Surrogate-model predictions

hexagonal GaN (0001)B on cubic ZrO2 (111) by ML-r2SCAN+rVV10 => interface separation energy 1.99 J m-2
rhombohedral PdCoO2 (0001) on bcc Na (110) by ML-r2SCAN+rVV10 => interface separation energy 3.54 J m-2
P63/mmc Zr(10-11) on P4/nmm PrOI(001) by ML-r2SCAN+rVV10 (remark: this method failed a lab check: work of separation) => interface separation energy 0.72 J m-2
tetragonal HfO2 (100) on antiperovskite Sr3BiN (100) by ML-r2SCAN+rVV10 => interface separation energy 1.49 J m-2